PtGe(001)/Cu2HgSiS4(010) interface
functional: ML-r2SCAN+rVV10 with HSE06 band edges
remark: this method failed a lab check
electron barrier: 0.48 eV

RhSn2/GaAs(110) stack
functional: ML-r2SCAN
interface energy: 0.89 J/m²

Y2VO5 (Pnma, no. 62), neutral Va_O defect, O-rich
functional: ML-r2SCAN+U
formation energy: 5.13 eV

HgCdO2(11-1) on top of Ta2O5(110), fit 2
functional: ML-r2SCAN+rVV10 with HSE06 band edges
valence offset (film less substrate): 0.46 eV

Rh7Mg (Fm-3m, no. 225), Mg_i migration, path: the easiest
functional: ML-r2SCAN on a learned potential's paths
migration barrier: 0.78 eV

P42/nmc ZrO2(001) on C2/m Ga2O3(100)
functional: ML-r2SCAN+rVV10 with HSE06 band edges
valence offset (film less substrate): -0.71 eV

GaB4As5 (I-4), (100) surface
functional: ML-r2SCAN
surface energy: 1.24 J/m2

monolayer PdSe2 on Cu3Au(111)
functional: ML-r2SCAN+rVV10
unrelaxed work of separation: 1.46 J/m²